Machine-learning estimates, not calculations

* Fd-3m LaRu2(111) on P63/mmc WB2(0001): estimated r2SCAN+rVV10 interface separation energy 4.15 J/m2
* bcc Na(110) on top of cubic CsBr(110): estimated r2SCAN+rVV10 (remark: this method failed a lab check: work of separation) interface separation energy 0.2 J/m2
* trigonal Sm2O2S(0001) on top of trigonal BaZnO2(0001): estimated r2SCAN+rVV10 interface separation energy 1.07 J/m2
* I4/mmm Pt2Si(100) on I-42m Ag2ZnSnS4(001): estimated r2SCAN+rVV10 (remark: this method failed a lab check: work of separation) interface separation energy 1.16 J/m2